Ag₃Pu₂S₆Tm [C2/m, monoclinic] by ML-r2SCAN+rVV10 (remark: 4f levels left out) => predicted direct gap Eg^dir 0.74 eV